Estimates, from a fitted model

# ML-estimated elastic constant C33 [GPa]; ML-estimated bulk modulus [GPa]; ML-estimated melting point T_m [K]
InN0.95O0.05, 241, 132, 1600
Mo5GeB2, 397, 272, 2400
LuNi2Ga0.12B1.88H, 298, 167, 1600
KNaSeO4, 64, 31.3, 930
K4Zn3Pd6Se11, 44.2, 26.4, 1000
SiGe2Mo5 [I4/mcm], 374, 234, 2200
HgS0.7O0.3, 59, 34.9, 840
TiN2, 583, 306, 2000